A fitted model's guesses for real and hypothetical materials (not calculations):

According to ML-r2SCAN with HSE06 band edges, the Cr_{Ba} defect in BaNa₂HfCr₂O₉ [Pmn2₁] (growth conditions giving the lowest defect formation energy) (remark: further charges may be stable) has a formation energy ΔE_f with the Fermi level at the center of the bandgap of 2.32 eV.
At the ML-r2SCAN with HSE06 band edges level, the Nb_{Zr} defect in MgZrN₂ [I4₁/amd] (growth conditions giving the lowest defect formation energy) (remark: further charges may be stable) shows a formation energy ΔE_f with the Fermi level at the center of the bandgap of -0.27 eV.
According to ML-r2SCAN with HSE06 band edges, the Cr_{Zn} defect in ZnGa₂S₄ [I4̄] (growth conditions giving the lowest defect formation energy) (remark: further charges may be stable) has a formation energy ΔE_f with the Fermi level at the center of the bandgap of 0.92 eV.
According to ML-r2SCAN with HSE06 band edges, the Ag_{Ca} defect in CaAgP [P6₃/mmc] (growth conditions giving the lowest defect formation energy) (remark: further charges may be stable) has a formation energy ΔE_f with the Fermi level at the center of the bandgap of 0.23 eV.
At the ML-r2SCAN with HSE06 band edges level, the Vac_{Ba} defect in BaMn₂BiAs [I4mm] (growth conditions giving the lowest defect formation energy) (remark: further charges may be stable) shows a formation energy ΔE_f with the Fermi level at the center of the bandgap of 1.02 eV.
At the ML-r2SCAN with HSE06 band edges level, the Hᵢ defect in ZnSiP₂ [I4̄2d] (growth conditions giving the lowest defect formation energy) (remark: further charges may be stable) shows a formation energy ΔE_f with the Fermi level at the center of the bandgap of 1.73 eV.
At the ML model of the study of a defect (r2SCAN, against HSE06's band edges) level, interstitial Br in InCuHgGeTe4 [I-4] (remark: further charges may be stable) shows an E_form (mid-gap Fermi level, growth conditions favoring the defect) of 1.84 eV.
At the ML model of the study of a defect (r2SCAN+rVV10, against HSE06's band edges) level, the Se_{I} defect in C₁₀H₁₀CoI [Cmcm] (remark: further charges may be stable) shows an E_form (mid-gap Fermi level, growth conditions favoring the defect) of 0.79 eV.
According to ML-r2SCAN with HSE06 band edges, the Dy_{Cd} defect in Cd₂(SO₄)(OH)₂ [C2/c] (growth conditions giving the lowest defect formation energy) (remark: further charges may be stable) has a formation energy ΔE_f with the Fermi level at the center of the bandgap of 0.46 eV.
According to ML-r2SCAN+rVV10 with HSE06 band edges, the Li_{Ag} defect in AgZnInSe₃ [Cm] (growth conditions giving the lowest defect formation energy) (remark: further charges may be stable) has a formation energy ΔE_f with the Fermi level at the center of the bandgap of 0.06 eV.
According to ML-r2SCAN with HSE06 band edges, the Vac_{O} defect in Ca₃HfSi₂O₉ [P2₁/c] (growth conditions giving the lowest defect formation energy) (remark: further charges may be stable) has a formation energy ΔE_f with the Fermi level at the center of the bandgap of 0.41 eV.
At the ML model of the study of a defect (r2SCAN+rVV10, against HSE06's band edges) level, the Hᵢ defect in Sb₈Te₉S₃ [P6̄] (remark: further charges may be stable) shows an E_form (mid-gap Fermi level, growth conditions favoring the defect) of 1.09 eV.
At the ML-r2SCAN+rVV10 with HSE06 band edges level, S vacancy in CdCu2Ge2Se4S2 [P1] (in the growth that favours it most) (remark: further charges may be stable) shows a formation energy ΔE_f with the Fermi level at the center of the bandgap of 1.19 eV.
According to an ML model of the study of a defect (r2SCAN, against HSE06's band edges), the C_{P} defect in ZnP₂ [P2₁/c] (remark: further charges may be stable) has an E_form (mid-gap Fermi level, growth conditions favoring the defect) of 1.82 eV.
At the ML model of the study of a defect (r2SCAN+rVV10, against HSE06's band edges) level, the As_{Te} defect in Ag₂Ga₂Te₃S [C2] (remark: further charges may be stable) shows an E_form (mid-gap Fermi level, growth conditions favoring the defect) of 0.52 eV.
According to ML-r2SCAN with HSE06 band edges, the Ni_{Nb} defect in BNbO₃ [C2/m] (growth conditions giving the lowest defect formation energy) (remark: further charges may be stable) has a formation energy ΔE_f with the Fermi level at the center of the bandgap of 1.84 eV.